1. AuZn/GaP(100) stack: ML-r2SCAN with HSE06 band edges (remark: this method failed a lab check) electron barrier 1.4 eV
2. amorphous Si16Se55Te29: ML-r2SCAN+D3 (remark: a learned potential made the glass) formation energy -0.1 eV/atom
3. TaRe on amorphous Al2O3: ML-r2SCAN (remark: a learned potential made the glass) unrelaxed work of separation 2.9 J/m²
4. ScRh/InGaP₂(110) stack: ML-r2SCAN with HSE06 band edges (remark: this method failed a lab check) electron barrier 0.7 eV